Machine-learning estimates, not calculations

At the ML-r2SCAN+rVV10 level, Ba₃As₁₄(010) with a Pt₂Te₃(0001) overlayer (remark: this method failed a lab check: work of separation) shows an ideal work of separation (W_sep) of 0.25 J m⁻².
At the ML-r2SCAN+rVV10 level, C2/m CuAl(11-2) on Pm-3m YAg(110) shows an ideal work of separation (W_sep) of 2.6 J m⁻².
At the ML-r2SCAN+rVV10 level, P21/c Pt5Se4(001) on Pnma SrRuO3(100) shows an ideal work of separation (W_sep) of 1.38 J m⁻².
According to ML-r2SCAN+rVV10, Ta(110) on N-ended Ti3AlN(001) (antiperovskite structure) (remark: this method has passed no lab check, and failed one on pairs that react) has a separation work of 3.81 J m⁻².